Estimates, from a fitted model

For each compound: ML-estimated formation enthalpy [eV/atom]; ML-estimated Debye temperature θ_D [kelvin]; ML-estimated room-temperature thermal conductivity [W/mK]
ZnH 0.01 330 7.0
CaMg(GeTe₃)₂ -0.61 180 0.71
SrHfHg₂ -0.35 170 16.0
SrH₂Br₂O₇ -0.84 280 1.08
RbNaO -1.31 260 1.65
CrPb₂I₁₁ -0.41 100 0.457
Dy₃Hg -0.33 170 8.0
Fe₂SiO₄F₂ -2.44 560 5.9
Ba2SrSeS6 (Fm-3m) -1.59 230 1.11
Er7Si6 -0.85 340 13.0
Ba₃Fe₀.₈Ga₀.₂Ir₂O₈.₅ -2.08 310 1.81
Pr₃Ga -0.39 170 7.6
HfC0.12N1.08 -1.84 470 36.9
MgBe₃O₄ -3.12 1100 37.1
Eu₉In₆P₁₃Rb₃ -1.01 230 1.68
Si₉Mn -0.07 620 12.3
CdNi₃ -0.01 320 31.2
Cs₃Li(WSe₄)₂ -0.93 120 0.79
Ba2Zr7O16 -3.76 520 2.41
triclinic FeW₂K₂I₄ (P1̄) -0.64 130 1.03
Ag3P 0.03 200 26.3
Eu₂AsF -2.48 240 1.89
SmCo₂Bi₂ -0.34 210 9.1
CsSe₂ -0.80 120 0.57